Output of a DFT surrogate (not simulated directly).

ML-r²SCAN run on (310) Sr2Ca2As3 surface (I2_13, #199) finished: γ_surf = 0.69 J m⁻²
ML-r²SCAN run on PuCrLa2As2O2 (P-4m2, #115) finished: modulus of rigidity = 42.3 GPa
ML-r²SCAN run on V3Ru electrode on a-SiO2 (remark: a learned potential made the glass; this method failed a lab check) finished: effective work function (EWF) = 4.02 eV
ML-HSE06 run on (10-10) ordered Ba0.5Sr0.5Zn2F6 surface (P-31m, #162), from the bulk band edges finished: E_vac − E_VBM = 8.88 eV
ML-r2SCAN+rVV10 with HSE06 band edges run on TmNaTeS3 (P3_221, #154), Na self-interstitial (remark: further charges may be stable; 4f levels left out) finished: E(+/0) - E_VBM = 1.57 eV
ML-r2SCAN+rVV10 run on orthorhombic Ca2Si(100)/trigonal SiO2(01-11) (remark: this method failed a lab check) finished: ideal work of separation = 2.33 J m⁻²
ML-r²SCAN run on RhCrV (P4/nmm, #129) finished: bulk modulus B = 165 GPa
ML-r²SCAN run on Ca4Rh3 (C2/c), (010) surface finished: work function φ = 2.82 eV